Surrogate-model predictions

At the estimated r2SCAN+rVV10 level, Pm-3m TbMg(110) on P2/c Lu2WO6(101) (remark: this method failed a lab check: work of separation) shows a work of separation of 2.38 J/m².
According to estimated r2SCAN+rVV10, CuAl<sub>2</sub> (101) deposited on WN (10-10) has a work of separation of 1.8 J/m².
According to estimated r2SCAN+rVV10, FePt (101) deposited on RuO<sub>2</sub> (110) has a work of separation of 1.67 J/m².
At the estimated r2SCAN+rVV10 level, Mo<sub>2</sub>B (001) deposited on LaSF (101) (remark: this method failed a lab check: work of separation) shows a work of separation of 2.04 J/m².
At the estimated r2SCAN+rVV10 level, Na (110) deposited on MgCu<sub>2</sub> (100) shows a work of separation of 1.32 J/m².
At the estimated r2SCAN+rVV10 level, Pm-3m ErMg(111) on Fm-3m LaH2(111) shows a work of separation of 1.5 J/m².
According to estimated r2SCAN+rVV10, P-3m1 Ag2F(01-11) on Immm V3B4(110) has a work of separation of 2.37 J/m².
At the estimated r2SCAN+rVV10 level, Ti<sub>2</sub>GaC (0001) deposited on ZnAs<sub>2</sub> (100) (remark: this method failed a lab check: work of separation) shows a work of separation of 2.51 J/m².
At the estimated r2SCAN+rVV10 level, In (101) deposited on NiMnSb (111) shows a work of separation of 2.03 J/m².
According to estimated r2SCAN+rVV10, Tl (0001) deposited on ScNi<sub>2</sub> (111) has a work of separation of 2.18 J/m².
According to estimated r2SCAN+rVV10, P6/mmm ZrB2(0001) on Fm-3m NaCl(110) (remark: this method failed a lab check: work of separation) has a work of separation of 0.87 J/m².
At the estimated r2SCAN+rVV10 level, the Sn-terminated Ti<sub>2</sub>SnC (0001) (211 MAX type)/CuPd (110) interface (remark: this method has passed no lab check, and failed one on pairs that react) shows a work of separation of 2.98 J/m².
At the estimated r2SCAN+rVV10 level, HfSi (210) deposited on Au (111) shows a work of separation of 2.51 J/m².
At the estimated r2SCAN+rVV10 level, WN (10-10) deposited on Dy (0001) shows a work of separation of 3.51 J/m².
According to estimated r2SCAN+rVV10, BaPd (010) deposited on GaP (110) (remark: this method failed a lab check: work of separation) has a work of separation of 0.93 J/m².
At the estimated r2SCAN+rVV10 level, Pmmn Ag3Sn(100) on Immm CsS(010) (remark: this method failed a lab check: work of separation) shows a work of separation of 0.48 J/m².